TiVS — ML-estimated bulk modulus B: 140 GPa
Eu3Si2C7 — ML-estimated bulk modulus B: 48 GPa
Sr(HS)$_2$ — ML-estimated bulk modulus B: 19 GPa
ZrRuO$_4$ — ML-estimated bulk modulus B: 320 GPa